# Learned estimates of DFT results for known or invented materials

Re3Hf on amorphous Al2O3 with 7 O/nm² between them
functional: ML-r2SCAN
remark: a learned potential made the glass
unrelaxed W<sub>sep</sub>: 2.70 J m-2

amorphous La–As–Se (13 at.% La, 18 at.% As and 69 at.% Se)
functional: ML-r2SCAN+rVV10
remark: a learned potential made the glass
energy of formation: -0.43 eV per atom